Estimates for ideal, clean interfaces

* RbTmS₂(101̄4) [R3̄m] on an AlN(112̄0) [P6₃mc] substrate: ML-estimated r2SCAN+rVV10 work of separation W_sep 0.89 J/m²
* R-3m KLaS2(10-14) on Fm-3m SnF3(100): ML-estimated r2SCAN+rVV10 work of separation W_sep 0.61 J/m²
* Pm-3m ScPd3(110) on I4/mmm ZrAl3(101): ML-estimated r2SCAN+rVV10 work of separation W_sep 4.06 J/m²
* MgAl₂C₂(0001) [P3̄m1] on a K₂PtCl₆(111) [Fm3̄m] substrate: ML-estimated r2SCAN+rVV10 work of separation W_sep 0.91 J/m²
* Ni₃C(011̄2) [R3̄c] on a MnSb(101̄1) [P6₃/mmc] substrate: ML-estimated r2SCAN+rVV10 work of separation W_sep 3.08 J/m²
* GaAs(110) [F4̄3m] on a HoNiSb(110) [F4̄3m] substrate: ML-estimated r2SCAN+rVV10 work of separation W_sep 1.33 J/m²
* Fm-3m TaC(100) on P42/mnm TaO2(110): ML-estimated r2SCAN+rVV10 work of separation W_sep 1.13 J/m²
* Na(110) coating on Ta-ended Ta₂B(001): ML-estimated r2SCAN+rVV10 (remark: this method has passed no lab check, and failed one on pairs that react) work of separation W_sep 1.43 J/m²
* LaCu₂(0001) [P6/mmm] on a MoSe₂(0001) [P6₃/mmc] substrate: ML-estimated r2SCAN+rVV10 (remark: this method failed a lab check: work of separation) work of separation W_sep 1.09 J/m²
* Sb₂Se₃(101) [Pnma] on a SrF₂(110) [Fm3̄m] substrate: ML-estimated r2SCAN+rVV10 work of separation W_sep 0.22 J/m²
* TmIn₃(100) [Pm3̄m] on an Ir(110) [Fm3̄m] substrate: ML-estimated r2SCAN+rVV10 work of separation W_sep 4.12 J/m²
* GaAs(100) [F4̄3m] on a SiS₂(010) [Ibam] substrate: ML-estimated r2SCAN+rVV10 work of separation W_sep 0.32 J/m²
* La(0001) [P6₃/mmc] on a W₂C(111) [Pbcn] substrate: ML-estimated r2SCAN+rVV10 work of separation W_sep 3.35 J/m²
* CrB(010) [Cmcm] on an Y₂BiO₂(103) [I4/mmm] substrate: ML-estimated r2SCAN+rVV10 work of separation W_sep 2.42 J/m²
* R-3m SmSI(0001) on Fd-3m Ge(100): ML-estimated r2SCAN+rVV10 work of separation W_sep 0.22 J/m²
* InS(100) [Pnnm] on a ZnSnP₂(110) [I4̄2d] substrate: ML-estimated r2SCAN+rVV10 work of separation W_sep 0.81 J/m²
* Cu₃Al(100) [Pmmn] on a Ni₂In₃(101̄0) [P3̄m1] substrate: ML-estimated r2SCAN+rVV10 work of separation W_sep 2.79 J/m²
* Sc(0001) on ZrO2(001) (tetragonal zirconia structure): ML-estimated r2SCAN+rVV10 (remark: this method failed a lab check: a work of adhesion's change between two substrates) work of separation W_sep 2.62 J/m²
* NbSb₂(201̄) [C2/m] on a Lu(0001) [P6₃/mmc] substrate: ML-estimated r2SCAN+rVV10 work of separation W_sep 2.8 J/m²
* Ru(101̄1) [P6₃/mmc] on an YMg(110) [Pm3̄m] substrate: ML-estimated r2SCAN+rVV10 work of separation W_sep 3.66 J/m²
* Ag(111) [Fm3̄m] on a ZnSnP₂(110) [I4̄2d] substrate: ML-estimated r2SCAN+rVV10 (remark: this method failed a lab check: work of separation) work of separation W_sep 1.37 J/m²
* FeAl₆(001) [Cmcm] on a NbSi₂(101̄0) [P6₂22] substrate: ML-estimated r2SCAN+rVV10 work of separation W_sep 3.16 J/m²
* Nb(110) coating on PbF₂(111): ML-estimated r2SCAN+rVV10 (remark: this method failed a lab check: a work of adhesion's change between two substrates) work of separation W_sep 1.47 J/m²
* PbTiO₃(100) [Pm3̄m] on a BN(0001) [P6₃/mmc] substrate: ML-estimated r2SCAN+rVV10 work of separation W_sep 0.44 J/m²
* CuBSe₂(101) [I4̄2d] on a LaAlO₃(011̄2) [R3̄c] substrate: ML-estimated r2SCAN+rVV10 work of separation W_sep 1.34 J/m²
* In(110) [I4/mmm] on a BiO₂(111̄) [C2/c] substrate: ML-estimated r2SCAN+rVV10 (remark: this method failed a lab check: work of separation) work of separation W_sep 2.49 J/m²
* ZrO₂(100) [Pca2₁] on a TlAgTe(100) [Pnma] substrate: ML-estimated r2SCAN+rVV10 work of separation W_sep 0.48 J/m²
* CuGaS₂(101) [I4̄2d] on an InGaN₂(100) [Pmc2₁] [wurtzite (11-20)] substrate: ML-estimated r2SCAN+rVV10 work of separation W_sep 1.07 J/m²
* NiTiO₃(0001) [R3̄] on a ZrSe₂(0001) [P3̄m1] substrate: ML-estimated r2SCAN+rVV10 work of separation W_sep 0.66 J/m²
* Ta₃AlC₂(0001) [P6₃/mmc] on a Tm(0001) [P6₃/mmc] substrate: ML-estimated r2SCAN+rVV10 work of separation W_sep 3.82 J/m²
* P63/mmc Nd(0001) on R-3m RbLuSe2(10-14): ML-estimated r2SCAN+rVV10 (remark: this method failed a lab check: work of separation) work of separation W_sep 0.89 J/m²
* BaSnO₃(110) [Pm3̄m] on a ZnAl₂O₄(110) [Fd3̄m] substrate: ML-estimated r2SCAN+rVV10 work of separation W_sep 3.07 J/m²